Estimated by a model fitted to DFT

MgO in Fm-3m, Sr_Mg-Cu_i complex; estimated HSE06; binding energy (positive if they attract) (Sr_Mg(0) + Cu_i(+1) → Sr_Mg–Cu_i(+1)): 0.15 eV
polar orthorhombic HfO2, nearest-neighbour pair of Li substituting for Hf and Ti on the Hf sublattice; ML-predicted HSE06 (remark: shallow levels aren't counted); energy of the -1/-3 transition above the valence band top: 1.7 eV
rutile SnO2 in P42/mnm, Te on O's site next to interstitial vanadium (V, which isn't a vacancy); ML-predicted HSE06 (remark: shallow levels aren't counted); transition level ε(5+/3+) measured from the VBM: 0.5 eV
SiGe, ordered as zinc blende (the real alloy is random), Se on Si's site next to interstitial Cr; estimated HSE06; neutral complex dissociation energy: 0.76 eV
GeO2 in P42/mnm, vacancy-mediated Te diffusion, rutile, on O's site, paired with a vacancy of O, charge 0; ML-predicted r2SCAN; activation energy for migration: 3.77 eV
silicon, substitutional Sn on the Si site directly beside an interstitial Fe atom; surrogate HSE06 (remark: shallow levels aren't counted); +1/0 charge-state transition energy above the VBM: 0.79 eV
Ga2O3 in C2/m, -3 state of vacancy-mediated La_Ga (V_Ga partner), β-phase; ML-estimated r2SCAN; rate-limiting migration barrier: 2.34 eV
ZB InP, arsenic replacing a phosphorus atom paired with sodium substituting for indium; ML-estimated HSE06; binding energy (positive if they attract) (Fermi level at mid-gap): 0.07 eV
cubic GaP, Sn on Ga's site next to Y on Ga's site; ML-estimated HSE06; binding energy for Sn_Ga(+1) + Y_Ga(0) → Sn_Ga–Y_Ga(+1): 0 eV
wurtzite GaN, Hf_Ga-Zr_Ga complex; estimated HSE06; binding energy evaluated at the valence band's top: -0.38 eV
InGaZnO4 in P2/m, Be_Zn substitutional defect directly beside a single Zn interstitial, an ordered alloy; ML-HSE06 (remark: shallow levels aren't counted); transition level below conduction band (+3/+2): 2.89 eV
hafnon, HfSiO4, complex of a single Be atom replacing Si and Sb occupying one Hf site at nearest-neighbour separation; ML-HSE06 (remark: shallow levels aren't counted); +2/+1 transition level relative to the CBM (downward): 7.02 eV
monoclinic ZrO2, Re atom occupying a Zr site paired with a Be_i interstitial; ML-estimated HSE06 (remark: shallow levels aren't counted); ε(+4/+3) above the valence band maximum: 2.32 eV
YOF in R-3m, migration of interstitial Si, rhombohedral, charge 0; ML-r2SCAN; migration energy: 1.35 eV
β-Si3N4, single Li atom replacing Si in the first coordination shell of the Nb_Si substitutional defect; surrogate HSE06 (remark: shallow levels aren't counted); 0/-1 charge-state transition energy above the VBM: 1.55 eV
wurtzite AlN, interstitial Cr immediately neighbouring substitutional As on the N site; ML-HSE06; binding energy when E_F lies at mid-gap: 0.45 eV
bixbyite Y2O3, nearest-neighbor pair of zirconium on the yttrium site and a P_Y substitution; ML-predicted HSE06; reaction energy gain for P_Y(+2) + Zr_Y(+1) → P_Y–Zr_Y(+3): 0.07 eV
fluorite CaF2, Al on Ca's site next to interstitial H; surrogate HSE06; binding energy (positive if they attract) (between neutral defects): 4.76 eV
diamond, Be on the C sublattice as a nearest neighbour of the Be_C substitutional defect; ML-estimated HSE06; equilibrium binding energy at mid-gap: 0.98 eV
bulk hexagonal BN, Ge at a B site paired with an extra, interstitial Fe atom; ML-estimated HSE06; energy released by the reaction Ge_B(+1) + Fe_i(+1) → Ge_B–Fe_i(+2): -0.91 eV
molybdenite (MoS2) in P63/mmc, extra N atom between lattice sites directly beside Nb occupying one Mo site; estimated HSE06; defect-pair binding energy for Nb_Mo(-1) + N_i(0) → Nb_Mo–N_i(-1): 0.19 eV
SiC in F-43m, Lu interstitial, q = +1, 3C; ML-estimated r2SCAN; migration barrier: 1.91 eV
2H-WSe2, pair made of cobalt at an interstitial site and vanadium at an interstitial site; estimated HSE06 hybrid DFT; E_bind (neutral defects, > 0 is attractive): 0.59 eV
tetragonal SrTiO3 in I4/mcm, nearest-neighbour pair of Sc substituting for Ti and As on the O sublattice; estimated HSE06; complex binding energy for total charge -1: -0.09 eV